Machine-learning estimates (not first-principles results)

* a-GeBOx (Ge:B = 63:37): ML-r2SCAN+rVV10 (remark: a learned potential made the glass) modulus of elasticity 37.9 GPa
* a-ZrSiSrOx (Zr:Si:Sr = 41:31:28): ML-r2SCAN+rVV10 (remark: a learned potential made the glass) modulus of elasticity 83 GPa
* amorphous Al10Te90: ML-r2SCAN+rVV10 (remark: a learned potential made the glass) modulus of elasticity 20.0 GPa
* a-InMgSiOx (In:Mg:Si = 69:24:7): ML-r2SCAN+rVV10 (remark: a learned potential made the glass) modulus of elasticity 110 GPa